Estimates from a network trained on simulations for known or invented materials

At the ML-DFT (r2SCAN) level, AuTa4Nb5 (P4/mmm, tetragonal) shows a colour CIELAB (L*) of 78.8.

At the ML-DFT (r2SCAN) level, Nd2Sb3Te6Pt4Se5 (R3, rhombohedral) shows a colour CIELAB (L*) of 73.8.